## monoclinic HfZrO4(001) [ferroelectric hafnia (100)]/orthorhombic MgTe2O5(010) stack
ML-r2SCAN+rVV10 results
remark: this method failed a lab check
work of separation: 1.34 J/m^2

## amorphous Ge0.8Hf0.2O2 on 4H-SiC
ML-r2SCAN with hybrid band edges results
remark: a learned potential made the glass; this method failed a lab check
band offset CBM(insulator) − CBM(semiconductor): 0.26 eV

## hcp elemental erbium
ML-r²SCAN results
shear modulus μ: 30.5 GPa

## NbNiPt2 in Pmmn
ML-r²SCAN results
formation energy: -0.61 eV/atom

## Ga3LaCu4O8 in Pmc21
ML-r2SCAN+U results
formation energy: -1.77 eV/atom

## Cr(110) on top of TiO2-terminated SrTiO3(001) (cubic perovskite structure)
ML-r2SCAN+rVV10 with HSE06 band edges results
n-type barrier height: 0.00 eV

## Zr2Rh/AlN(10-10) metal-semiconductor junction
ML-r2SCAN with HSE06 band edges results
remark: this method failed a lab check
n-type barrier height: 2.62 eV

## CoPt3Si4 in Pm, (10-2) surface
ML-RPBE results
E_ads(N) from RPBE: 0.23 eV

## SbB3O6 in Pa-3
ML-r²SCAN results
predicted band gap E_g: 5.39 eV

## SiAl6CP6 in R3m
ML-TASK results
predicted band gap E_g: 1.85 eV

## BiYO3/KTaO3 interface, (001) orientation, at the in-plane lattice constant of BaHf0.5Sn0.5O3
an ML model of a dielectric-dependent hybrid+SOC results
remark: this method failed a lab check
band offset VBM(first layer) − VBM(second layer): 0.68 eV

## Hf2TiInO in P4/mmm
ML-r²SCAN results
unscreened plasma frequency: 2.81 eV

## amorphous Al2O3/B2O3-doped SiO2 (11.4 mol% Al2O3 and 2.3 mol% B2O3)
ML-r2SCAN+rVV10 results
remark: a learned potential made the glass
Young's modulus: 71 GPa

## SnSe7 in P1
ML-r2SCAN+rVV10 results
formation energy: -0.10 eV/atom

## CaYV3GaIr8 in Imm2
ML-r²SCAN results
predicted band gap E_g: 0.00 eV

## In0.3125Al0.6875Sb/In0.5625Al0.4375As0.5625Sb0.4375 on AlAs0.375Sb0.625(001)
ML-HSE06+SOC results
remark: this method failed a lab check
band offset CBM(second layer) − CBM(first layer): -0.39 eV

## SiGe2 in I4/mcm, (110) surface
ML-RPBE results
ΔE_ads(CO) at the RPBE level: -0.49 eV

## HgBi2S4 in Pnma
ML-r2SCAN+rVV10 results
shear modulus μ: 16.4 GPa

## InxGa1−xAs (x = 0.9375)/Zn0.8125Cd0.1875Se0.5625Te0.4375 interface, (001) orientation, at the in-plane lattice constant of Zn0.875Cd0.125Se
ML-HSE06+SOC results
remark: this method failed a lab check
band offset VBM(first layer) − VBM(second layer): 0.47 eV

## cubic ZnAl2O4(100) covered by hexagonal La(0001), fit 3
ML-r2SCAN+rVV10 with HSE06 band edges results
remark: this method failed a lab check
n-type barrier height: 1.70 eV

## Sc2MoSiO8 in I-4
ML-HSE06 results
high-frequency dielectric constant ε_∞: 4.51

## CaUZn2PtO7 in P-1, (001) surface, from the bulk band edges
ML-HSE06 results
VBM depth below vacuum: 5.83 eV

## CsScMo2O8 (cesium scandium double molybdate) in P-3m1, Cl_{O} defect, under the most favorable growth conditions for the defect
ML-r2SCAN with HSE06 band edges results
remark: further charges may be stable
E_form (E_F at midgap): 0.49 eV

## KTl2YF6 in R-3
ML-r²SCAN results
predicted band gap E_g: 4.99 eV

## La3Y5Te3Pb6O30 in P2
ML-HSE06 results
high-frequency dielectric constant ε_∞: 4.46

## Zn11Ga6P13N3 in Pmmn, (012) surface
ML-r²SCAN results
VBM depth below vacuum: 4.82 eV

## 1L-WSi2N4 contacted by Ni(100)
ML-r2SCAN+rVV10 with HSE06 band edges results
remark: this method failed a lab check
n-type barrier height: 0.42 eV

## Yb3Cu4Ge4 in Immm, (011) surface
ML-RPBE results
ΔE_ads(CO) at the RPBE level: -0.76 eV

## NaxAg1−xNbO3 (x = 0.5)/BaSnO3 interface, (001) orientation, at the in-plane lattice constant of SrTiO3
an ML model of a dielectric-dependent hybrid+SOC results
remark: this method failed a lab check
band offset VBM(first layer) − VBM(second layer): 1.30 eV

## 1L-MoSSe (S side down) contacted by Y(0001)
ML-r2SCAN+rVV10 results
W_ad (unrelaxed): 2.52 J/m^2

## Sr2Zr7O16 in R-3, N on O's site, in the growth that favours it most
ML-r2SCAN with HSE06 band edges results
remark: further charges may be stable
E_form (E_F at midgap): 1.26 eV

## AgNbSe3 in P63/mmc
ML-r2SCAN+rVV10 results
predicted band gap E_g: 0.00 eV